Estimates, from a fitted model

For each compound: ML-estimated lattice parameter a [ångströms]; ML-estimated bulk modulus [GPa]; ML-estimated Debye temperature θ_D [kelvin]; ML-estimated melting point [K]; ML-estimated enthalpy of formation from the elements [eV/atom]
R-3 Cu2FeCl6 | 6.51, 23.7, 205, 630, -0.90
P63/mmc MoSnS4 | 3.630, 42.1, 256, 1200, -0.62
Fm-3m Dy0.6Lu0.4H1.96N0.02 | 5.801, 84, 380, 1500, -0.75
I41/amd Ti0.2Te0.8O2 | 10.12, 45.3, 334, 1100, -1.55
I4/mmm Sn7Fe5Ho | 6.118, 101, 313, 1300, -0.15
Im-3m Be2Fe2Ni | 4.211, 155, 533, 1600, -0.20
I4/m Ta0.4Nb4.6Cu4Si4 | 8.24, 184, 438, 1900, -0.50
P4/nmm HfSeS | 3.646, 36.9, 209, 1700, -1.62
Fm-3m SrF0.5Cl1.5 | 5.441, 43.8, 276, 1200, -3.24
P213 Hg3PBrO4 | 8.15, 59, 179, 840, -1.29
I4/mmm La0.92Ba1.08NiO4.08 | 3.945, 117, 348, 1700, -2.61
I4/mmm Ca0.694La0.306Fe0.6Pd0.4As2 | 5.144, 79, 266, 1400, -0.82
F-43m TiFeSb0.95Sn0.05 | 6.31, 119, 352, 1600, -0.45
I4/mcm Mn5Si0.11P0.89B2 | 5.551, 173, 586, 1700, -0.46
P63/m Na0.8436K0.2964Mg1.83Al4.74Si1.23O12 | 8.69, 118, 661, 1800, -3.27
Pm-3m Co3Pd0.989N0.9Ru0.1 | 4.011, 212, 378, 1400, -0.05
Pa-3 Ge2P | 6.65, 63, 362, 980, -0.06
P63/m Au4B3Ir7 | 6.80, 269, 235, 1600, -0.03
Fm-3m Na2ZnF6 | 6.53, 35.2, 304, 700, -2.25
R-3c La0.5Sr0.475Sm0.025Fe0.2Ga0.8O3 | 5.402, 146, 450, 1700, -2.80
zinc fluorogermanate (R-3) | 5.086, 26.0, 368, 890, -2.73
Fm-3m PN | 4.293, 121, 674, 960, 0.26
I-42d V2FeLiH2O6 | 7.79, 93, 483, 1200, -2.01
R-3m Co3Sn1.74Sb0.26S2 | 5.756, 104, 330, 1200, -0.36